| Formula | Method | Remark | Formation energy [eV/atom] |
|---|---|---|---|
| a-Co-P-Zr-B (13 at.% P, 11 at.% Zr and 6 at.% B, balance Co) | ML-r²SCAN | a learned potential made the glass | -0.2 |